| compound | space group | method | result |
|---|---|---|---|
| MgTiGaGe<sub>3</sub> | Ibam | ML-r2SCAN | C<sub>44</sub> 46.8 GPa |
| Cd<sub>2</sub>TiSnO<sub>6</sub> | R3 | ML-r2SCAN+U | bandgap calculated with spin–orbit coupling (SOC) 2.72 eV |
| hexagonal SrIn<sub>2</sub>P<sub>2</sub>(0001)/half-Heusler YPtSb(110) junction | - | ML-r2SCAN+rVV10 | dipole potential step across the interface 0.50 eV |
| C<sub>6</sub>H<sub>12</sub>Cl<sub>2</sub>GeTe<sub>2</sub> | Cmc2<sub>1</sub> | ML-r2SCAN and r2SCAN+rVV10 | refraction index 2.02 |